Machine-learning estimates, not calculations

compound & symmetry & system & theory & result \\
\hline
HfO2 & Pca21 & complex of the Te_O substitutional defect and one Nb atom in place of a host Hf atom at nearest-neighbour separation & ML-HSE06 & binding energy (positive if they attract) (Nb_Hf(+1) + Te_O(+6) → Nb_Hf–Te_O(+7)) -0.44 eV \\
c-Si & - & vanadium interstitial defect adjacent to a nitrogen interstitial defect & ML-estimated HSE06 hybrid DFT & association energy (positive if bound) for EF at the CBM 2.13 eV \\